Formula, Space group, Case, Theory, Remark, Result
orthorhombic Au2TaPt4Si3, Pmma, -, ML-DFT (r2SCAN), -, ħω_p 3.5 eV
monoclinic SrBiGaO4 (100), P2_1/m, from the bulk band edges, ML-hybrid DFT (HSE06), -, ionization energy 6.0 eV
In0.5625Ga0.4375As/In0.1875Al0.125Ga0.6875Sb on InP(001), -, -, ML-HSE06 + SOC, this method failed a lab check, conduction band discontinuity ΔEc (positive if higher in In0.1875Al0.125Ga0.6875Sb) 0.8 eV
film of palladium monosilicide (011) on copper zinc silicon sulfide (010), -, -, ML-r2SCAN+rVV10 with HSE06 band edges, this method failed a lab check, Schottky barrier height for electrons 1.4 eV
alpha-La2W2O9, -, "Zr substituting for La (ZrLa), in the growth that favours it most", ML-r2SCAN with HSE06 band edges, further charges may be stable, formation energy (EF = Eg/2) 0.1 eV
Mg3(BO3)2, Pnnm, Ga on B's site, ML-hybrid DFT (HSE06), further charges may be stable, acceptor ionization energy (0/-1) 5.6 eV
monoclinic Ca3V2O7 (110), Cm, from the bulk band edges, ML-hybrid DFT (HSE06), -, ionization energy 5.2 eV
P4/nmm ZrSiS(001) on P4/nmm SnO(001), -, -, ML-r2SCAN+rVV10 with HSE06 band edges, this method failed a lab check, Schottky barrier height for electrons 0.1 eV